compound & space group & theory & reflectance (dip in reflectance) [%] \\
\hline
La4ScSe5 (lanthanum scandium selenide) & No. 166 & ML-r2SCAN+rVV10 & 10.1 \\
intermetallic Ca3MgAu2 & No. 71 & ML-r2SCAN & 60.8 \\
Ba2Mg2Ge (barium magnesium germanide) & No. 65 & ML-r2SCAN & 43.9 \\
intermetallic Ca3Ru2Ga9 & No. 71 & ML-r2SCAN & 47.9 \\
SrRu4Ge6 (strontium ruthenium germanide) & No. 121 & ML-r2SCAN & 40.9 \\
Na2PtSi & I4/mmm & ML-r2SCAN+rVV10 & 35.5 \\
intermetallic Ti4ZrZn & No. 123 & ML-r2SCAN & 47.7 \\
intermetallic Ca3Sr2Au4 & No. 12 & ML-r2SCAN & 47.6 \\
intermetallic AgPtIn4 & No. 123 & ML-r2SCAN & 56.2 \\
Ba2GePSb & No. 11 & ML-r2SCAN+rVV10 & 31.4 \\
Y2Ga4CuSi3 (yttrium gallium copper silicide) & No. 115 & ML-r2SCAN & 57.5 \\
intermetallic SrCu3Ag2Bi2 & No. 9 & ML-r2SCAN+rVV10 & 50.7 \\
HfRhIr & Cmcm & ML-r2SCAN & 48.7 \\
Co7Cu5H14Ir3Pd7 & P-4m2 & ML-r2SCAN & 50.5 \\
TaCoFeGe (tantalum cobalt iron germanide) & No. 216 & ML-r2SCAN & 49.8 \\
Au9Sn3Sr12Te3Th & No. 166 & ML-r2SCAN & 32.6 \\